bilayer NbNi2Te2 was studied in ML-r2SCAN+rVV10 (remark: this method failed a lab check), where its work of separation equals 0.376 J/m².

Within ML-r2SCAN+rVV10, the Bi$_2$NSe$_2$ bilayer (remark: this method failed a lab check) is found to have a work of separation of 0.336 J/m².

the CaP$_2$Se$_7$ bilayer was studied in ML-r2SCAN+rVV10 (remark: this method failed a lab check), where its work of separation equals 0.244 J/m².

Within ML-r2SCAN+rVV10, bilayer AgHfSO3F3 (remark: this method failed a lab check) is found to have a work of separation of 0.346 J/m².

Within ML-r2SCAN+rVV10, bilayer Li2S (remark: this method failed a lab check) is found to have a work of separation of 0.295 J/m².

Within ML-r2SCAN+rVV10, the TaSe$_2$Cl$_2$ bilayer (remark: this method failed a lab check) is found to have a work of separation of 0.234 J/m².

bilayer FeAsS3 was studied in ML-r2SCAN+rVV10 (remark: this method failed a lab check), where its work of separation equals 0.290 J/m².

Within ML-r2SCAN+rVV10, the Ta$_2$Te bilayer (remark: this method failed a lab check) is found to have a work of separation of 0.524 J/m².

Within ML-r2SCAN+rVV10, bilayer MnPS4 (remark: this method failed a lab check) is found to have a work of separation of 0.256 J/m².

Within ML-r2SCAN+rVV10, the ScCuP$_2$Se$_6$ bilayer (remark: this method failed a lab check) is found to have a work of separation of 0.265 J/m².

Within ML-r2SCAN+rVV10, bilayer NbIrTe4 (remark: this method failed a lab check) is found to have a work of separation of 0.364 J/m².

bilayer Mn(OH)2 was studied in ML-r2SCAN+rVV10 (remark: this method failed a lab check), where its work of separation equals 0.568 J/m².